Estimated by a model fitted to DFT

At the ML-r2SCAN+rVV10 level, Pm-3m NbIr3(111) on Pm-3m MgAu(110) shows a work of separation of 3.31 J m⁻².

At the ML-r2SCAN+rVV10 level, the Pm3̄m Ni₃Si (110)/I4/mmm In (110) interface shows a work of separation of 3.14 J m⁻².

According to ML-r2SCAN+rVV10, the P6₃/mmc NbSe₂ (0001)/Pnma SnSe (100) interface (remark: this method failed a lab check: work of separation) has a work of separation of 0.48 J m⁻².

According to ML-r2SCAN+rVV10, the R3̄m Al₄C₃ (0001)/Fm3̄m CaF₂ (111) interface has a work of separation of 0.42 J m⁻².